Q: What does ML-r²SCAN+rVV10 with HSE06 band edges give for a barium selenide (100)/magnesium tantalate (101) junction?
A: The valence-band offset (BaSe minus MgTa2O6) is 2.23 eV.